| crystal | symmetry | case | method | remark | result |
|---|---|---|---|---|---|
| CaIn3Nb4 intermetallic | P-1 | - | ML-r²SCAN+rVV10 | - | B_0 91 GPa |
| ScZr3Zn6 intermetallic | P21/m | Zr/Zn site exchange, charge: 0 | ML-DFT (r2SCAN) | - | site-exchange energy for two neighboring atoms 1.34 eV |
| Ru8Au3Bi2 | Fm-3m | - | ML-DFT (r2SCAN) | - | ħω_p 3.62 eV |
| NiPt/SiO2 gate stack | - | - | ML-DFT (r2SCAN) | a learned potential made the glass | ideal work of separation with unrelaxed surfaces 0.60 J m⁻² |
| Mg5P3I | P-43n | - | ML-hybrid DFT (HSE06) | - | predicted energy gap 2.54 eV |
| Ti2Sc2O7 | Fd-3m | (211) surface | ML-DFT (r2SCAN) | - | E_vac − E_VBM 6.58 eV |
| MoS2 (0001) [R3m] with a LaMg3 (100) [Fm-3m] overlayer | - | - | ML-r²SCAN+rVV10 with HSE06 band edges | this method failed a lab check | n-type barrier height 0.46 eV |
| AgBi3O2(PO4)2 | P1 | H interstitial defect (H_i) | ML-r²SCAN with HSE06 band edges | further charges may be stable | (+1/0) defect level above the top of the valence band 2.77 eV |
| aluminium monoxide (AlO) | P41212 | (110) surface plane, from the bulk band edges | ML-hybrid DFT (HSE06) | - | E_vac − E_VBM 5.91 eV |
| I41/amd HfSiO4(101) on Immm Rb2PtS2(001) | - | - | ML-r²SCAN+rVV10 with HSE06 band edges | - | valence band offset ΔE_v (positive if lower in the substrate) -2.55 eV |
| Ge2S | Cmcm | (010) surface | ML-r²SCAN+rVV10 | - | E_vac − E_VBM 5.02 eV |
| Sc14SiSn3Ge3C3 | C2/m | - | ML-DFT (r2SCAN) | - | shear modulus 61 GPa |
| Hf2Pd2Ag intermetallic | P4/mbm | - | ML-DFT (PBEsol) | - | predicted energy gap 0.00 eV |
| Cu2Ga3Tl intermetallic | Fmm2 | (010) surface plane | ML-DFT (PBEsol) | - | surface energy γ 0.61 J m⁻² |
| LiPbAs3S9 | P-1 | - | ML-r²SCAN+rVV10 | - | enthalpy of formation -0.31 eV atom⁻¹ |
| BaSi3/Al2O3 gate stack | - | - | ML-DFT (r2SCAN) | a learned potential made the glass; this method failed a lab check | EWF 3.35 eV |
| TiMnNiAuO6 | I4 | - | ML-r²SCAN+U | - | shear modulus 52 GPa |
| BaCaSi | P-62m | - | ML-DFT (r2SCAN) | - | predicted energy gap 0.06 eV |
| platinum telluride Pt9Te4 | Cmmm | (010) surface plane | ML-RPBE | - | RPBE ΔE_ads(*N) 1.97 eV |
| amorphous Si54Ta39Ca7 oxynitride with 7% N | - | - | ML-r²SCAN with HSE06's shift | a learned potential made the glass; this method failed a lab check | predicted optical gap E_opt from Tauc extrapolation 4.61 eV |
| a-Si0.93Zr0.07O1.217N0.522 | - | - | ML-r²SCAN+rVV10 | a learned potential made the glass | energy of formation ΔE_f -2.34 eV atom⁻¹ |
| single-layer MoSe2/HfSiS interface | - | - | ML-r²SCAN+rVV10 | - | work of separation without relaxation 0.30 J m⁻² |
| Y4Nb2Zn4Cu2Pd9 | Cmcm | - | ML-DFT (r2SCAN) | - | predicted energy gap 0.00 eV |
| crystalline CdN on amorphous ZrO2 with 7 O/nm² between them | - | - | ML-DFT (r2SCAN) | a learned potential made the glass; this method failed a lab check | EWF 5.06 eV |